Crystal & Symmetry & Case & Theory & Remark & Result \\
\hline
R-3c LaAlO3(01-12) on Pnma CaTiO3(001) & - & - & ML-r2SCAN+rVV10 with HSE06 band edges & - & valence offset (film less substrate) 1.05 eV \\
glassy hafnium aluminum oxynitride (Al/(Hf+Al) = 0.23, N/(N+O) = 0.62) & - & - & ML-r2SCAN meta-GGA & a learned potential made the glass & static dielectric constant 22.4 \\
YbSc$_{3}$InGa$_{2}$ & C2 & - & ML-PBEsol+SOC & - & phonon-limited resistivity at 300 K 114 μΩ cm \\
Sc$_{3}$Co$_{11}$B$_{4}$ (30$\bar{3}$1) & P6/mmm & - & ML-r2SCAN meta-GGA & - & surface energy 2.52 J/m² \\
Hf$_{2}$Pt$_{2}$Zn (101) & P4$_{2}$/mnm & - & ML-RPBE & - & adsorption energy of CO by RPBE -1.35 eV \\
glassy Ta$_{0.35}$W$_{0.32}$Al$_{0.17}$Hf$_{0.16}$O$_{2.41}$ & - & - & ML-r2SCAN+rVV10 & a learned potential made the glass & Young's modulus 66 GPa \\
Ca$_{24}$Ga$_{3}$Cu$_{4}$Ir$_{2}$ & Cmcm & - & ML-r2SCAN meta-GGA & - & plasma frequency 1.84 eV \\
InAlAs$_{2}$ with a Zn$_{0.6}$Ho$_{0.4}$O$_{1.2}$ overlayer & - & - & ML-r2SCAN with hybrid band edges & a learned potential made the glass; this method failed a lab check; 4f levels left out & electron barrier 0.31 eV \\
strontium germanate/sodium antimonate heterojunction on a (001) NdScO$_{3}$ substrate & - & - & an ML model of a dielectric-dependent hybrid+SOC & this method failed a lab check & hole barrier from the first layer into the second 0.77 eV \\
Na2SiO3 & P21/c & - & ML-HSE06 hybrid DFT & - & predicted band gap 5.80 eV \\
monolayer GaS on ZrSiTe & - & - & ML-r2SCAN+rVV10 with HSE06 band edges & this method failed a lab check & electron barrier 1.33 eV \\
zirconia with a crystalline CuNb metal gate & - & - & ML-r2SCAN meta-GGA & a learned potential made the glass & unrelaxed work of separation 3.10 J/m² \\
nickel monoaluminide (110) contact to ML bismuth selenide & - & - & ML-r2SCAN+rVV10 with HSE06 band edges & this method failed a lab check & electron barrier -0.71 eV \\
Th$_{23}$S$_{32}$ (211) & Fm$\bar{3}$m & - & ML-RPBE & - & adsorption energy of H by RPBE -0.69 eV \\
LaBi3O6 & P6/m & (10-10) surface, from the bulk band edges & ML-r2SCAN meta-GGA & - & ionization energy 5.28 eV \\
Sc$_{2}$ZrFe$_{4}$Si$_{4}$ & Immm & - & ML-r2SCAN meta-GGA & - & plasma energy in r2SCAN 1.68 eV \\